Every entry in this file is a machine-learned estimate of what the listed functional would return, not a calculated or measured result. Some random noise has been added.

We report the ML-predicted r2SCAN relaxed work of separation (impurity left on the energetically preferred surface) for an interface holding oxygen impurities at 4.4e14 cm⁻² between Rh(111) and PdCoO₂(01-12) (remark: not checked against measurements) as 1.1 J/m2.
In this work, the relaxed film-substrate work of separation for In(101) on LiF(110) with 8.2 atoms of boron per square nanometre trapped beneath the film (remark: not checked against measurements) at the ML-predicted r2SCAN level is about 0.5 J/m2.
For the interfacial work of separation (both surfaces relaxed, impurity retained by the one that binds it more strongly) for a film of La(111) on HfC(001) with hydrogen at 3/4 monolayer coverage at the interface (remark: this method has passed no lab check, and failed one on pairs that react), the ML-predicted r²SCAN+rVV10 value is about 2.14 J/m2.
Within ML-predicted r²SCAN+rVV10, the impurity-modified work of separation for a film of W(110) on IrO₂(100) with oxygen impurities at 8.3e14 cm⁻² at the interface (remark: this method has passed no lab check, and failed one on pairs that react) comes to about 1.8 J/m2.
Note that the ML-predicted r²SCAN+rVV10 work of adhesion (energy per area to part the interface into relaxed surfaces, leaving the impurity where the energy is lower) for the Ag(111)/Ti-terminated Ti₅Si₃(10-11) interface after the addition of a sheet density of 6.6e14 carbon atoms per cm² (remark: this method has passed no lab check, and failed one on pairs that react) is 1.4 J/m2.
At the ML-predicted r2SCAN level, the work of separation (relaxed, with the impurity staying on whichever surface gives the lower energy) for IrO₂(100) coated with Pt(001), with zirconium at a coverage of 1/3 ML at the boundary (remark: not checked against measurements) is 1.7 J/m2.
